Source of all values: a machine-learned model estimating the named method's output, not calculations or measurements. Some random noise has been added.

Question: For interstitial Ta next to N on the Si sublattice in Si (remark: all defects neutral), what is the pair binding energy in surrogate HSE06? Answer: 1.81 eV.
The surrogate HSE06 functional places the binding energy (energy released when two neutral defects form a neutral pair) for one vanadium atom in an interstitial position directly beside substitutional Na on the Si site in Si (Fd-3m) at about 2.6 eV.
The surrogate HSE06 result for the binding energy (cost of moving the two defects far apart, all species neutral) of a defect pair in SiGe, ordered as zinc blende (the real alloy is random) with substitutional Ru on the Ge site next to substitutional W on the Ge site is 0.5 eV.
The surrogate HSE06 number for the defect binding energy (pair and separate parts all uncharged, positive means bound) of a complex of a substitutional Ni atom and P on the Si sublattice at nearest-neighbour separation in silicon is 1.5 eV.
Method: surrogate HSE06; property: complex binding energy (sum of the two neutral formation energies minus that of the neutral pair); structure: substitutional Y on the Ge site and a substitutional Cd atom in adjacent positions in the germanium lattice; value: about 1.1 eV.
System: Cr at an interstitial site adjacent to a substitutional In atom in silicon; functional: surrogate HSE06; binding energy (energy released when two neutral defects form a neutral pair): about 1.1 eV.
